crystal; symmetry; theory; result
NaCa2IO6; C2/m; ML-DFT (r2SCAN); m_h* 4 m₀
AgBi3O4At2; Amm2; ML-DFT (r2SCAN); m_h* 0.9 m₀
Sc2Bi3Sb21Te38Se; C222_1; ML-r2SCAN+rVV10; m_h* 0.4 m₀
Ba7Mg7S15; P1; ML-DFT (r2SCAN); m_h* 2.8 m₀
Ca6Cr2Cd2In2S17; P6_3; ML-DFT (r2SCAN); m_h* 4 m₀
CaGeS3; C2/m; ML-r2SCAN+rVV10; m_h* 1.2 m₀
K2ThCl8; C2/m; ML-r2SCAN+rVV10; m_h* 5 m₀
Na3LiLa2Sb2Se8; P21/m; ML-r2SCAN+rVV10; m_h* 0.7 m₀
Au2ZrTiO5; Cmce; ML-r2SCAN+U; m_h* 1.0 m₀
K2NiRh2S6; C2/m; ML-DFT (r2SCAN); m_h* 2.7 m₀
Ti2WI3Cl5; P2/c; ML-r2SCAN+U+rVV10; m_h* 7 m₀
Ag3PCl2F6; C2/m; ML-DFT (r2SCAN); m_h* 1.5 m₀
AgCd2GaSe4; I-42m; ML-r2SCAN+rVV10; m_h* 0.8 m₀
C7H12Cl3CoBO; P-1; ML-r2SCAN+rVV10; m_h* 21 m₀
BaCo2(AsO4)2; Pmm2; ML-r2SCAN+U; m_h* 14 m₀
Nb14Ni8SeO44; P-1; ML-r2SCAN+U; m_h* 13 m₀
TbZnPO4·H2O; Pna21; ML-DFT (r2SCAN); m_h* 5 m₀
Ca3ZnCoO6; Cc; ML-r2SCAN+U; m_h* 4 m₀
Rb2TcAt4F2; C2/m; ML-r2SCAN+rVV10; m_h* 1.2 m₀
C16H14N4MgO6S4; P-1; ML-r2SCAN+rVV10; m_h* 8 m₀
Cs2KGa3F12; P1; ML-DFT (r2SCAN); m_h* 27 m₀
Na2Mn2Si2O7; P21/c; ML-DFT (r2SCAN); m_h* 17 m₀
AgNb2O6; Pm-3; ML-DFT (r2SCAN); m_h* 2.5 m₀
Bi4PdO7; C2/m; ML-DFT (r2SCAN); m_h* 1.9 m₀
AgBiSi2S6; C2/c; ML-r2SCAN+rVV10; m_h* 1.4 m₀
Cs2CuCdBr6; I4/mmm; ML-r2SCAN+rVV10; m_h* 1.0 m₀
K5H5C4N10O22; C2/c; ML-r2SCAN+rVV10; m_h* 25 m₀
La3WO6(NdO3); P63; ML-DFT (r2SCAN); m_h* 6 m₀
Ca2Mg5Cd3Te10; Cc; ML-r2SCAN+rVV10; m_h* 1.5 m₀
Ca2ZrO4; Pbam; an ML model of a calculation of effective masses (r2SCAN on HSE06's structure, without spin-orbit coupling); direction-averaged hole mass 2.6 m₀
Ba6ZrS8; Fm-3m; ML-r2SCAN+rVV10; m_h* 1.6 m₀
Be4Ga2Hg3Te5S5; Cm; ML-r2SCAN+rVV10; m_h* 0.5 m₀